Estimates, from a fitted model

For each compound: ML-estimated band-gap energy [electronvolts]; ML-estimated melting temperature [K]; ML-estimated Debye characteristic temperature [kelvins]
GdBSb$_{1.8}$Nb$_{0.2}$O$_{8}$, 3.6 1564 400
K2DyCl5 (Pnma), 6.3 891 200
CsSbS$_{1.85}$Se$_{0.15}$O$_{8}$, 4.0 842 240
Ba3Sc2Cu2S2O5, 3.0 1776 350
EuCu2Ge0.97Pb0.03Se4, 1.9 1142 220
Cs$_{1.5}$Rb$_{0.5}$O, 1.8 776 120
Eu$_{0.97}$Sr$_{0.03}$O, 1.1 2374 340
Na4EuP2S8 (Ibam), 2.4 1043 250